Machine-learning estimates, not calculations

- 4H-silicon carbide, Au-for-Si substitution complexed with O in an interstitial position: estimated HSE06 pairing energy for neutral pair from neutral constituents (energy released on pairing) 1.16 eV